Within ML-DFT-r2SCAN, hexagonal ZnRu₂B (No. 187) is found to have a mean linear thermal expansion at 300 K of 8.7 ppm/K.
hexagonal TiZr₂N(101̄2) surface (No. 194) was studied in ML-DFT-r2SCAN, where its surface energy equals 1.85 J/m2.
Within ML-r2SCAN+rVV10 with HSE06 band edges, the AuIn₂(111)–ML BiOCl interface (remark: this method failed a lab check) is found to have an electron barrier of -0.29 eV.
Within ML-r2SCAN with HSE06's shift, amorphous Bi63Ti24Hf13 oxide (remark: a learned potential made the glass; this method failed a lab check) is found to have an estimated Tauc gap of 3.48 eV.
Within ML-DFT-r2SCAN, rhombohedral MgCo₂Y₃ (No. 167) is found to have a bulk modulus of 53 GPa.
Within ML-DFT-r2SCAN, trigonal Ga₅Ti₃La₅Si₂O₂₅ (No. 144) is found to have an electronic permittivity of 4.17.
hexagonal CoCrSb₂ (No. 189) was studied in ML-DFT-r2SCAN, where its shear modulus equals 56 GPa.
Within ML-r2SCAN+rVV10, monoclinic Sr₆Ga₂Sn₄Sb₂Pt(201̄) surface (No. 12) is found to have a work function of 3.01 eV.
Li3Ca9W2O21 (R-3) was studied in ML-DFT-r2SCAN, where its plasma frequency equals 0.45 eV.
Within ML-r2SCAN with hybrid band edges, the AlGaAs₂/amorphous Hf₂Sm₂O₇ interface (remark: a learned potential made the glass; this method failed a lab check; 4f levels left out) is found to have an electron barrier of 1.30 eV.
Re₃Ru/amorphous HfO₂ was studied in ML-DFT-r2SCAN (remark: a learned potential made the glass; this method failed a lab check), where its effective work function equals 4.18 eV.
Within ML-r2SCAN+rVV10, triclinic C₂₀H₂₄Hf₂O₁₄Rb₂ (No. 2) is found to have an electron effective mass of 10.5 m_e.
trigonal NbAlPtO₆ (No. 149) was studied in ML-GW (G₀W₀@r2SCAN), where its estimated band gap equals 2.94 eV.
the interface between Ga(010) and MgO(001) was studied in ML-r2SCAN+rVV10 (remark: this method failed a lab check), where its work of separation equals 0.39 J/m².
Within ML-DFT-r2SCAN, tetragonal SiCu₂Zn (No. 123) is found to have an estimated band gap of 0.00 eV.
amorphous La46Si46Al8 oxide was studied in ML-r2SCAN with HSE06's shift (remark: a learned potential made the glass; this method failed a lab check), where its estimated Tauc gap equals 6.28 eV.